Predictions of a model fitted to DFT for possibly hypothetical materials

We ran ML-r²SCAN+rVV10 with HSE06 band edges on a substitutional Ta impurity at the S site in ordered CaSe0.5S0.5 (No. 225) (defect formation energy minimized over growth conditions) (remark: further charges may be stable) and found that its E_f(q = +2, E_F = E_VBM) is -0.10 eV.
When a Te-on-Hg antisite in ordered Mg0.75Hg0.25Te (No. 31) (defect formation energy minimized over growth conditions) is calculated with ML-r²SCAN with HSE06 band edges (remark: further charges may be stable), the E_f(q = +2, E_F = E_VBM) is 0.51 eV.
When a substitutional P impurity at the S site in Pd2SrS4 (No. 11) (defect formation energy minimized over growth conditions) is calculated with ML-r²SCAN+rVV10 with HSE06 band edges (remark: further charges may be stable), the E_f(q = +2, E_F = E_VBM) is 1.18 eV.
We ran ML-r²SCAN+rVV10 with HSE06 band edges on a Se-site vacancy in VNa3Se4 (No. 62) (defect formation energy minimized over growth conditions) (remark: further charges may be stable) and found that its E_f(q = +2, E_F = E_VBM) is 0.10 eV.
We ran ML-r²SCAN with HSE06 band edges on a Ge interstitial in SrGe7N10 (No. 7) (defect formation energy minimized over growth conditions) (remark: further charges may be stable) and found that its E_f(q = +2, E_F = E_VBM) is -1.83 eV.
We ran ML-r²SCAN+rVV10 with HSE06 band edges on a Mg-on-Zn antisite in ZnCaMg2Se4 (No. 121) (defect formation energy minimized over growth conditions) (remark: further charges may be stable) and found that its E_f(q = +2, E_F = E_VBM) is 0.47 eV.
When a Ca-on-Ba antisite in CaBa2P2 (No. 72) (defect formation energy minimized over growth conditions) is calculated with ML-r²SCAN+rVV10 with HSE06 band edges (remark: further charges may be stable), the E_f(q = +2, E_F = E_VBM) is 0.93 eV.
We ran ML-r²SCAN+rVV10 with HSE06 band edges on a substitutional Ni impurity at the B site in B2OS2 (No. 129) (defect formation energy minimized over growth conditions) (remark: further charges may be stable) and found that its E_f(q = +2, E_F = E_VBM) is 2.41 eV.